# Predictions of a model fitted to DFT for real and hypothetical materials

ML-HSE06 on a learned potential's paths run on Ba2Ca2Bi2Se (space group I4/mmm, No. 139), barium vacancy hopping, ion charge: 2, path: the easiest finished: activation energy for migration = 0.86 eV
ML-r2SCAN+U on a learned potential's paths run on WO2 (tungsten dioxide) (space group P42/mnm, No. 136), oxygen vacancy hopping, path: the easiest finished: activation energy for migration = 1.66 eV